Compound  Space group  Theory  Density-of-states mass of conduction electrons [m_0]
ZnSeO4  Cmce  ML-DFT-r2SCAN  0.4
trigonal Li₂PuBr₆  P3̄1m, No. 162  ML-r2SCAN+rVV10  13
triclinic CaB₃O₃(OH)₅·H₂O  P1̄, No. 2  ML-r2SCAN+rVV10  0.6
orthorhombic C₂H₈MgCl₂N₄Se₂  Pmn2₁, No. 31  ML-r2SCAN+rVV10  2.4
monoclinic K₃TaO(HF₂)F₅  C2/c, No. 15  ML-DFT-r2SCAN  21
Cs3Sc2Cl9  R-3c  ML-r2SCAN+rVV10  13
monoclinic Cs₆Be₁₃Cu₂Te₂₃  C2/c, No. 15  ML-r2SCAN+rVV10  1.9
tetragonal NF₅  I4/m, No. 87  ML-r2SCAN+rVV10  1.7
triclinic Cs₂Sr₃Si₃O₁₀  P1̄, No. 2  ML-DFT-r2SCAN  0.4
triclinic Hf₁₀H₁₂N₂O₁₁S₂U  P1̄, No. 2  ML-r2SCAN+rVV10  7
monoclinic KMnAlO₄  P2/m, No. 10  ML-r2SCAN+U  5
monoclinic RbAu(SO₄)₂  C2/m, No. 12  ML-DFT-r2SCAN  9
Cs2Hg3SnF12  P21/c  ML-DFT-r2SCAN  0.5
tetragonal Na₂CdSnS₄  I4̄2m, No. 121  ML-DFT-r2SCAN  0.3
tetragonal Sr₄NpN₅  I4, No. 79  ML-DFT-r2SCAN  28
CsYHgSe3  Cmcm  ML-r2SCAN+rVV10  0.3